Rough figures, taken from calculations and perturbed at random.

Approximate r2SCAN+rVV10 with HSE06 band edges | a bcc W(100)/B₄C(010) Schottky contact (remark: this method failed a lab check: a barrier's change between two metals on one substrate) | φ_Bp | about 1.60 eV
Approximate r2SCAN with HSE06 band edges | LaH2 on AlGaN2(000-1) (remark: this method failed its lab check) | φ_Bp | 2.44 eV
For Ni2In3 on 6H-SiC(000-1) (remark: this method failed its lab check), the φ_Bp at the approximate r2SCAN with HSE06 band edges level of theory is about 2.0 eV.
Checked the approximate r2SCAN with HSE06 band edges φ_Bp for the InBi/ZnO(101̄0) metal-semiconductor junction (remark: this method failed its lab check) and got about 2.87 eV.
Evaluating the φ_Bp for monolayer GaTe on TiN(110) (remark: this method failed a lab check: a barrier's change between two contacts, against spectra) with approximate r2SCAN+rVV10 with HSE06 band edges gives about 1.17 eV.
The predicted φ_Bp for the CrB/BP(110) metal-semiconductor junction (remark: this method failed its lab check), using approximate r2SCAN with HSE06 band edges, is 0.61 eV.
The table lists the approximate r2SCAN+rVV10 with HSE06 band edges φ_Bp for a TiAl₃(112)/LaBO₃(100) Schottky contact (remark: this method failed a lab check: a barrier's change between two metals on one substrate) as about 4.6 eV.
Approximate r2SCAN with HSE06 band edges predicts the φ_Bp for the Ag/InAs(110) metal-semiconductor junction (remark: this method failed a lab check: a barrier's change between two contacts on one III–V crystal; this method failed a lab check: a barrier's change between two nitrides or other such compounds on Si or Ge) to be about 1.2 eV.
The φ_Bp obtained with approximate r2SCAN+rVV10 with HSE06 band edges for a hexagonal NbN(101̄0)/Sc₂Te₃(001) Schottky contact (remark: this method failed a lab check: a barrier's change between two metals on one substrate) is about -0.48 eV.
For the φ_Bp for TaC on GaN(000-1) (remark: this method failed its lab check), the approximate r2SCAN with HSE06 band edges value is about 2.59 eV.
For a system consisting of the Pt₂Si/Si(001) metal-semiconductor junction, with interfacial Al (remark: this method failed its lab check), the approximate r2SCAN with HSE06 band edges φ_Bp is about 0.78 eV.
Note on an Ir₄Si₅(100)/BaPdS₂(110) Schottky contact (remark: this method failed a lab check: a barrier's change between two metals on one substrate): φ_Bp with approximate r2SCAN+rVV10 with HSE06 band edges is 1.47 eV.
